Formula, Functional, Remark, E_form [eV/atom]
a-Si6Ga7Te87, ML-r2SCAN+D3, a learned potential made the glass, 0.04
amorphous As17Ge30Ga7S39Se7, ML-r2SCAN+D3, a learned potential made the glass, -0.20
amorphous Si52La39Y9 oxynitride with 36% N, ML-DFT (r2SCAN), a learned potential made the glass, -2.63
amorphous As42Y36Al22 oxynitride with 20% N, ML-DFT (r2SCAN), a learned potential made the glass, -2.56
a-Sb24Si16Te60, ML-r2SCAN+D3, a learned potential made the glass, 0.02
amorphous 64.9SiO2-18.9Y2O3-16.2La2O3 (mol%), ML-DFT (r2SCAN), a learned potential made the glass, -3.40
amorphous Sb85Ta15 oxide, ML-DFT (r2SCAN), a learned potential made the glass, -1.91
a-Si0.91Ta0.09O1.109N0.624, ML-DFT (r2SCAN), a learned potential made the glass, -2.12
amorphous Si27As17S53Te3, ML-r2SCAN+D3, a learned potential made the glass, -0.42
amorphous 67.1SiO2-17.6Sc2O3-15.3TiO2 (mol%), ML-DFT (r2SCAN), a learned potential made the glass, -3.14
amorphous Si82Ta18 oxide, ML-DFT (r2SCAN), a learned potential made the glass, -2.92
a-P18As8S74, ML-r2SCAN+D3, a learned potential made the glass, -0.14
a-Sb7Se93, ML-r2SCAN+D3, a learned potential made the glass, 0.07
a-Ge32Si9Se36Te23, ML-r2SCAN+D3, a learned potential made the glass, -0.11
a-Ge13As11Si15Se61, ML-r2SCAN+D3, a learned potential made the glass, -0.24
amorphous 52.7Y2O3-35.1SiO2-12.2TiO2 (mol%), ML-DFT (r2SCAN), a learned potential made the glass, -3.47
amorphous 55.2SiO2-22.7Al2O3-22.1SrO (mol%), ML-DFT (r2SCAN), a learned potential made the glass, -3.10
a-Si0.67Ta0.24Al0.09O1.561N0.343, ML-DFT (r2SCAN), a learned potential made the glass, -2.52
a-Al0.81Ta0.19O1.067N0.415, ML-DFT (r2SCAN), a learned potential made the glass, -2.49
amorphous Sb83Al11Y6 oxide, ML-DFT (r2SCAN), a learned potential made the glass, -1.99
amorphous Si41Al34Y25 oxynitride with 20% N, ML-DFT (r2SCAN), a learned potential made the glass, -2.80
amorphous 38.8Ta2O5-50.7SiO2-10.4Al2O3 (mol%), ML-DFT (r2SCAN), a learned potential made the glass, -2.95
amorphous Si64Mg36 oxide, ML-DFT (r2SCAN), a learned potential made the glass, -2.91
amorphous 75.8SiO2-14.9Sc2O3-6.8Al2O3-2.5Ta2O5 (mol%), ML-DFT (r2SCAN), a learned potential made the glass, -3.10
a-Si0.5Ta0.32Al0.18O1.101N0.646, ML-DFT (r2SCAN), a learned potential made the glass, -2.16
amorphous 72SiO2-28TiO2 (mol%), ML-DFT (r2SCAN), a learned potential made the glass, -2.94
amorphous 84Y2O3-16La2O3 (mol%), ML-DFT (r2SCAN), a learned potential made the glass, -3.43
amorphous 82.4SiO2-10.6Ta2O5-7.1Y2O3 (mol%), ML-DFT (r2SCAN), a learned potential made the glass, -3.01
amorphous 68.4SiO2-28.9Ta2O5-2.6Y2O3 (mol%), ML-DFT (r2SCAN), a learned potential made the glass, -2.96
"melt-quenched amorphous SiAlScMgON (20.7 at.% Si, 10 at.% Al, 4.1 at.% Sc, 2.2 at.% Mg, 59.2 at.% O and 3.8 at.% N)", ML-DFT (r2SCAN), a learned potential made the glass, -2.91
amorphous 55Al2O3-34.1SiO2-10.9TiO2 (mol%), ML-DFT (r2SCAN), a learned potential made the glass, -3.07
amorphous Si12Te88, ML-r2SCAN+D3, a learned potential made the glass, 0.08